Machine-learning estimates, not calculations

formula	theory	work per unit area to separate the interface into two free surfaces [J/m2]
CrB4(001) (Pnnm)/ScRh3(111) (Pm-3m) junction	ML-estimated r²SCAN+rVV10	4.92
Co(10-11) (P63/mmc)/Mo(110) (Im-3m) junction	ML-estimated r²SCAN+rVV10	5.13